{"compound": "K3NaAs2O7", "space_group": "C2/m", "method": "ML-DFT-HSE06", "predicted minimum direct energy gap [eV]": 5.59}
{"compound": "calcium silver magnesium sulfide (CaAg4MgS4)", "space_group": "P-3m1, No. 164", "method": "ML-DFT-HSE06", "predicted minimum direct energy gap [eV]": 1.70}
{"compound": "INZr", "space_group": "P4/nmm, No. 129", "method": "ML-r2SCAN+rVV10", "predicted minimum direct energy gap [eV]": 1.66}
{"compound": "Fr4Rb2Na3Pd4F23", "space_group": "I4/mmm", "method": "ML-DFT-HSE06", "predicted minimum direct energy gap [eV]": 2.86}
{"compound": "samarium iron oxide (SmFe12O19)", "space_group": "Cmcm, No. 63", "method": "ML-DFT-HSE06", "remark": "4f levels left out", "predicted minimum direct energy gap [eV]": 1.28}
{"compound": "rubidium niobium tin selenide (RbNbSnSe4)", "space_group": "Cc, No. 9", "method": "ML-DFT-HSE06", "predicted minimum direct energy gap [eV]": 1.52}
{"compound": "La6O8(O2)", "space_group": "C2/m", "method": "ML-r2SCANh", "predicted minimum direct energy gap [eV]": 4.66}
{"compound": "calcium nickel oxide (CaNi6O7)", "space_group": "R3, No. 146", "method": "ML-HSEsol", "predicted minimum direct energy gap [eV]": 4.23}
{"compound": "Ca2F15MgO3V3", "space_group": "Fmmm, No. 69", "method": "ML-DFT-r2SCAN", "predicted minimum direct energy gap [eV]": 3.37}
{"compound": "cesium thallium iron chloride (Cs4Tl2Fe6Cl21)", "space_group": "Pbcn, No. 60", "method": "ML-r2SCAN+U+rVV10", "predicted minimum direct energy gap [eV]": 0.66}
{"compound": "NbO8RbSc2V2", "space_group": "P4mm, No. 99", "method": "ML-SCAN", "predicted minimum direct energy gap [eV]": 0.52}
{"compound": "H12MgN6Na4", "space_group": "P1, No. 1", "method": "ML-DFT-HSE06", "predicted minimum direct energy gap [eV]": 3.51}
{"compound": "chenite CuH6O14Pb4S2", "method": "ML-r2SCAN+U", "predicted minimum direct energy gap [eV]": 2.71}
{"compound": "Ge2O7Rb6", "space_group": "P2_1/c, No. 14", "method": "ML-DFT-HSE06", "predicted minimum direct energy gap [eV]": 4.53}
{"compound": "CuLaPbSSe2", "space_group": "Cmcm, No. 63", "method": "ML-r2SCAN+rVV10", "predicted minimum direct energy gap [eV]": 1.73}
{"compound": "CsO5PV", "space_group": "I4mm, No. 107", "method": "ML-r2SCAN+U", "predicted minimum direct energy gap [eV]": 2.50}
{"compound": "cesium copper manganese chloride (Cs2CuMnCl6)", "space_group": "I4/mmm, No. 139", "method": "ML-DFT-HSE06", "predicted minimum direct energy gap [eV]": 1.52}
{"compound": "cesium mercury selenide (Cs2HgSe)", "space_group": "Fm-3m, No. 225", "method": "ML-DFT-HSE06", "predicted minimum direct energy gap [eV]": 2.66}
{"compound": "K-Li-Gd-Bi compound KLi2GdBi2", "space_group": "I-4, No. 82", "method": "ML-DFT-HSE06", "predicted minimum direct energy gap [eV]": 1.15}
{"compound": "C24H26Cl2N4O12", "space_group": "P2/c, No. 13", "method": "ML-DFT-HSE06", "predicted minimum direct energy gap [eV]": 3.65}
{"compound": "C5H10N7NaO2", "space_group": "P-1, No. 2", "method": "ML-GW (G0W0@r2SCAN)", "predicted minimum direct energy gap [eV]": 8.15}
{"compound": "Mg2O12Rb2RhSb3", "space_group": "P-1, No. 2", "method": "ML-DFT-HSE06", "predicted minimum direct energy gap [eV]": 3.29}
{"compound": "AmTa5CoO16", "space_group": "P1", "method": "ML-r2SCAN+U", "predicted minimum direct energy gap [eV]": 1.04}
{"compound": "protactinium barium oxide (Pa2Ba4O9)", "space_group": "C2/m, No. 12", "method": "ML-DFT-HSE06", "predicted minimum direct energy gap [eV]": 4.85}